Rough figures, taken from calculations and perturbed at random

N on O's site next to a vacancy of Ga in β-Ga2O3 was studied in approximate HSE06 (remark: N_O–v_Ga can rearrange into a lower defect; v_Ga can rearrange into a lower defect), where its binding energy of the -3 complex equals -0.45 eV. A Ti_Hf substitution paired with a Hf vacancy in monoclinic HfO2 [P21/c] was studied in approximate HSE06 (remark: the host may rearrange around Ti_Hf–v_Hf(0); Ti_Hf–v_Hf can rearrange into a lower defect; the host may rearrange around v_Hf(0)), where its neutral-state association energy equals 0.26 eV.